At the ML-r²SCAN+rVV10 level, Cmc21 HfGeTe4(010) on P42/mnm GeO2(110) (remark: this method failed a lab check) shows an ideal work of separation (W<sub>sep</sub>) of 0.34 J/m2. According to ML-r²SCAN+rVV10, a CdZnTe<sub>2</sub>(100) (P-4m2) [zincblende (110)]/PbSe(111) (Fm-3m) junction (remark: this method failed a lab check) has an ideal work of separation (W<sub>sep</sub>) of 0.29 J/m2. According to ML-r²SCAN+rVV10, a MoO<sub>3</sub>(100) (Pnma)/BaO<sub>2</sub>(001) (I4/mmm) junction (remark: this method failed a lab check) has an ideal work of separation (W<sub>sep</sub>) of 0.40 J/m2. According to ML-r²SCAN+rVV10, P4/mmm BaNb4O6(001) on C2/c Li3TaO4(001) (remark: this method failed a lab check) has an ideal work of separation (W<sub>sep</sub>) of 2.07 J/m2. At the ML-r²SCAN+rVV10 level, Im-3m K(110) on P4132 Mo3Al2C(100) (remark: this method failed a lab check) shows an ideal work of separation (W<sub>sep</sub>) of 1.11 J/m2. At the ML-r²SCAN+rVV10 level, a ScPd<sub>3</sub>(110) (Pm-3m)/BiNbO<sub>4</sub>(010) (Pnna) junction (remark: this method failed a lab check) shows an ideal work of separation (W<sub>sep</sub>) of 1.97 J/m2. According to ML-r²SCAN+rVV10, an IrF<sub>3</sub>(01-12) (R-3c)/SmRh(110) (Pm-3m) junction (remark: this method failed a lab check) has an ideal work of separation (W<sub>sep</sub>) of 3.18 J/m2. At the ML-r²SCAN+rVV10 level, P21/m ZrTe3(001) on Pmn21 WTe2(001) (remark: this method failed a lab check) shows an ideal work of separation (W<sub>sep</sub>) of 0.30 J/m2.